Properties predicted by machine learning for materials that may not exist (not simulated directly)

| Crystal | Space group | System | Functional | Remark | Result |
|---|---|---|---|---|---|
| non-crystalline In₀.₄₇Ga₀.₄₆Zn₀.₀₇O₁.₄₇ | - | - | ML-r2SCAN+rVV10 | a learned potential made the glass | formation energy -1.87 eV/atom |
| Fm-3m K2Te(110) on P-4m2 AlGaAs2(100) [zincblende (110)] | - | - | ML-r2SCAN+rVV10 | this method failed a lab check | work of separation 0.55 J/m² |
| tetragonal Ni₈SbAs₇Au₈ | P4/nmm, tetragonal | - | ML-r²SCAN | - | plasma frequency 4.15 eV |
| triclinic Sr₃ZrSc₄AgO₁₂ | P-1, triclinic | - | ML-PBEsol | - | shear modulus 66 GPa |
| non-crystalline Si₀.₈₄Y₀.₁₁B₀.₀₅O₁.₉₂ | - | - | ML-r2SCAN+rVV10 | a learned potential made the glass | formation energy -3.03 eV/atom |
| orthorhombic yttrium tritelluride | Cmcm, orthorhombic | - | ML-r2SCAN+rVV10 | - | plasma frequency 6.12 eV |
| Zr2Ni2Rh | P4/mbm | (100) surface | ML-r²SCAN | - | work function 3.93 eV |
| crystalline V₃MoN₄/amorphous Al₂O₃ gate stack | - | - | ML-r²SCAN | a learned potential made the glass | unrelaxed work of separation 1.25 J/m² |